Surrogate-model predictions

formula & space group & system & theory & result \\
\hline
InGaZnO4 & P2/m & Mg on the Zn sublattice with the K_i defect as its nearest neighbour, an ordered alloy & ML-estimated HSE06 & pair binding energy for a Fermi level at the conduction band's bottom 0.03 eV \\
In0.5Ga0.5As, with In and Ga in alternate (001) planes (the real alloy is mostly random) & - & nearest-neighbor pair of an extra, interstitial Mn atom and substitutional Si on the In sublattice & estimated HSE06 & binding energy at E_F = mid-gap -0.02 eV \\
HfZrO4 & Pc & nearest-neighbor pair of a Be atom at an interstitial site and a F atom occupying an O site, an ordered alloy & ML-predicted HSE06 & binding energy in the neutral charge state 0.34 eV \\
zinc-blende BAs & - & complex of fluorine at an arsenic site and manganese substituting for boron & surrogate HSE06 & binding energy (positive if they attract) (between neutral defects) 1.53 eV \\
monoclinic HfO2 & - & nearest-neighbor pair of Li substituting for Hf and F substituting for O & ML-predicted HSE06 & pair binding energy at total charge +2 0.2 eV \\
bulk 2H-WSe2 & - & 1NN complex of an interstitial Cr atom with interstitial N & ML-HSE06 & pair binding energy (Cr_i(+1) + N_i(-1) → Cr_i–N_i(0)) 1.34 eV \\
wurtzite ZnO & - & nearest-neighbour configuration of a single B atom replacing Zn and an interstitial O atom & ML-predicted HSE06 & binding energy (positive if they attract) (B_Zn(+1) + O_i(0) → B_Zn–O_i(+1)) 0.68 eV \\
rutile SnO2 & - & nearest-neighbor pair of a titanium atom occupying a tin site and arsenic replacing an oxygen atom & ML-HSE06 & complex binding energy, As_O(+3) + Ti_Sn(0) → As_O–Ti_Sn(+3) 1.13 eV \\
tungstenite (WS2) & P63/mmc & O on S's site next to Sn on W's site & estimated HSE06 & stabilization energy of the pair in O_S(0) + Sn_W(-2) → O_S–Sn_W(-2) 0.27 eV \\
wurtzite GaN & P63mc & Y substituting for Ga and In at a site normally held by Ga side by side & estimated HSE06 & binding energy of the 0 complex -0.05 eV \\
quartz-type GeO2 & - & Fe_i defect as a nearest neighbour of a single Sr atom replacing Ge & ML-estimated HSE06 & Fermi-level-dependent binding energy at the host's own trapped hole's level -0.42 eV \\
anatase TiO2 & - & iodine replacing an oxygen atom next to silicon substituting for oxygen & ML-HSE06 & binding energy (positive if they attract) (I_O(+1) + Si_O(+2) → I_O–Si_O(+3)) 0.37 eV \\
hexagonal La2O3 & P-3m1 & nearest-neighbor pair of an extra, interstitial Cl atom and a Se atom occupying an O site & surrogate HSE06 & reaction energy gain for Se_O(+2) + Cl_i(+1) → Se_O–Cl_i(+3) 0.47 eV \\
theta-Al2O3 & C2/m & extra F atom between lattice sites in the first coordination shell of the Mo-on-Al substitution & ML-predicted HSE06 & fixed-charge binding energy (q = -2) 0.02 eV \\
cubic InP & F-43m & complex of a Li atom occupying an In site and interstitial C & surrogate HSE06 & binding energy in the neutral charge state 3.15 eV \\
beta-Si3N4 & - & nearest-neighbor pair of an extra, interstitial Cr atom and Mg on the Si site & surrogate HSE06 & binding energy when E_F lies at mid-gap 1.86 eV \\
4H-SiC & - & As_Si substitutional defect paired with a single K interstitial at nearest-neighbour distance & estimated HSE06 & association energy for As_Si(+1) + K_i(+1) → As_Si–K_i(+2) -0.44 eV \\
2H-AlN & - & nearest-neighbor pair of a Se atom occupying a N site and a Sc_Al substitution & estimated HSE06 & charge-neutral pair binding energy 0.44 eV \\
alpha-quartz SiO2 & - & extra Cr atom between lattice sites adjacent to the Cu_i defect & estimated HSE06 & defect-pair binding energy for Cr_i(0) + Cu_i(-1) → Cr_i–Cu_i(-1) 1.05 eV \\
zinc-blende GaSb & - & Ag_Ga-Li_i pair & ML-HSE06 & neutral complex dissociation energy 1.1 eV \\
tetragonal SrTiO3 & - & substitutional C on the O site in the first coordination shell of Hf substituting for Ti & ML-predicted HSE06 & energy gain upon C_O(+4) + Hf_Ti(0) → C_O–Hf_Ti(+4) -0.11 eV \\
β-Ga2O3 & C2/m & Fe_Ga substitution next to Hf on the Ga site & surrogate HSE06 & binding energy (positive if they attract) (Fe_Ga(-1) + Hf_Ga(+1) → Fe_Ga–Hf_Ga(0)) 0.61 eV \\
Si2N2O & Cmc21 & complex of F in place of one N atom and a Mn_i interstitial & surrogate HSE06 & binding energy for F_N(+2) + Mn_i(+1) → F_N–Mn_i(+3) -1.27 eV \\
monoclinic ZrO2 & P21/c & Cl on O's site next to Si on O's site & estimated HSE06 & pair binding energy (Cl_O(+1) + Si_O(+4) → Cl_O–Si_O(+5)) 0.01 eV \\
cubic diamond (C) & - & Sn_C-Mn_i complex & estimated HSE06 & binding energy for E_F pinned at the conduction band's bottom 1.03 eV \\
ZB GaAs & - & F interstitial beside Ge on the Ga site & ML-predicted HSE06 & charge-neutral pair binding energy 1.63 eV \\
zinc-blende SiGe & - & Pd_Ge substitution next to a Se_Ge substitution, an ordered alloy & surrogate HSE06 & charge-conserving binding energy for Pd_Ge(-1) + Se_Ge(+1) → Pd_Ge–Se_Ge(0) 1.04 eV \\
h-BN & - & pair made of Mn in an interstitial position and vanadium in an interstitial position & ML-estimated DFT-HSE06 & E$_{bind}$ (neutral defects, > 0 is attractive) 2.08 eV \\
bixbyite In2O3 & Ia-3 & Cu at an In site next to Zr in place of one In atom & ML-HSE06 & binding energy (positive if they attract) (Cu_In(+1) + Zr_In(+1) → Cu_In–Zr_In(+2)) -0.16 eV \\
diamond cubic Si & Fd-3m & interstitial F next to interstitial Fe & surrogate HSE06 & binding energy of the neutral pair 1.26 eV \\
zinc-blende GaP & - & vacancy of P next to interstitial Cl & surrogate HSE06 & pair binding energy for a Fermi level at the conduction band's bottom 1.13 eV \\
CaF2 & Fm-3m & nearest-neighbor pair of Ti on the Ca site and Ga replacing a Ca atom & ML-estimated HSE06 & association energy for Ga_Ca(-2) + Ti_Ca(-1) → Ga_Ca–Ti_Ca(-3) 0.66 eV \\